Estimates for ideal, clean interfaces

At the ML-predicted r²SCAN+rVV10 level, Fm-3m GeTe(110) on P4mm BaTiO3(210) shows a work of separation of 0.79 J/m².
At the ML-predicted r²SCAN+rVV10 level, ErAs(100) [Fm-3m]/GaN(100) [F-43m] (remark: this method failed a lab check: work of separation) shows a work of separation of 2.35 J/m².
According to ML-predicted r²SCAN+rVV10, MgCu2(100) [Fd-3m]/Os(0001) [P63/mmc] has a work of separation of 3.59 J/m².
According to ML-predicted r²SCAN+rVV10, IrO2(101) [P42/mnm]/ScSe(100) [Fm-3m] has a work of separation of 3.61 J/m².
According to ML-predicted r²SCAN+rVV10, the Al(111)/Li2O(110) interface (remark: this method failed a lab check: a work of adhesion's change between two substrates) has a work of separation of 1.38 J/m².
According to ML-predicted r²SCAN+rVV10, PtSi(011) [Pnma]/Tl(10-10) [P63/mmc] has a work of separation of 1.49 J/m².
According to ML-predicted r²SCAN+rVV10, TiAl(101) [P4/mmm]/ZnPdF6(0001) [R-3] (remark: this method failed a lab check: work of separation) has a work of separation of 6.01 J/m².
At the ML-predicted r²SCAN+rVV10 level, P2/c ZnWO4(010) on Fm-3m BaSe(100) shows a work of separation of 0.93 J/m².
At the ML-predicted r²SCAN+rVV10 level, V(110) [Im-3m]/Bi2Al4O9(100) [Pbam] (remark: this method failed a lab check: work of separation) shows a work of separation of 0.49 J/m².
At the ML-predicted r²SCAN+rVV10 level, ZnSb2O6(100) [P42/mnm]/AlTaO4(010) [Pbcn] shows a work of separation of 1.2 J/m².
According to ML-predicted r²SCAN+rVV10, P6/mmm CoSn(0001) on P-3m1 SrMg2As2(0001) (remark: this method failed a lab check: work of separation) has a work of separation of 1.44 J/m².
According to ML-predicted r²SCAN+rVV10, P-4m2 HgCdTe2(001) [zincblende (100)] on I4/mmm Ba2ZrO4(001) has a work of separation of 0.41 J/m².
According to ML-predicted r²SCAN+rVV10, LiPb(11-20) [R-3m]/LaYO3(100) [Pnma] (remark: this method failed a lab check: work of separation) has a work of separation of 1.01 J/m².
At the ML-predicted r²SCAN+rVV10 level, ScSi(010) [Cmcm]/ZrTe(10-11) [P-6m2] shows a work of separation of 2.09 J/m².
At the ML-predicted r²SCAN+rVV10 level, Imma Zn2SnO4(001) [spinel (100)] on I-4 Cu2ZnGeTe4(100) shows a work of separation of 0.52 J/m².
According to ML-predicted r²SCAN+rVV10, Mo2C(010) [Pbcn]/Nb(111) [Im-3m] has a work of separation of 5.38 J/m².
According to ML-predicted r²SCAN+rVV10, MoO2(10-1) [P21/c]/IrF3(10-14) [R-3c] (remark: this method failed a lab check: work of separation) has a work of separation of 2.1 J/m².
According to ML-predicted r²SCAN+rVV10, Ca4P2O(001) [I4/mmm]/Ho2O2Se(0001) [P-3m1] has a work of separation of 0.79 J/m².
According to ML-predicted r²SCAN+rVV10, Mo(110) [Im-3m]/ZnTiO3(0001) [R-3] (remark: this method failed a lab check: work of separation) has a work of separation of 1.7 J/m².
At the ML-predicted r²SCAN+rVV10 level, LaZn(110) [Pm-3m]/NbP(001) [I41md] shows a work of separation of 3.15 J/m².
At the ML-predicted r²SCAN+rVV10 level, Pd(111) on Ga2O3(11−20) (corundum structure) (remark: this method failed a lab check: a work of adhesion's change between two substrates) shows a work of separation of 1.49 J/m².
According to ML-predicted r²SCAN+rVV10, Pnma IrSi(011) on Fd-3m LuRh2(100) has a work of separation of 3.68 J/m².
According to ML-predicted r²SCAN+rVV10, I4/mmm TiGa3(001) on Pm-3m LaAlO3(100) (remark: this method failed a lab check: work of separation) has a work of separation of 2.06 J/m².
According to ML-predicted r²SCAN+rVV10, Rh(111) on TaN(001) (rock salt structure) (remark: this method has passed no lab check, and failed one on pairs that react) has a work of separation of 4.59 J/m².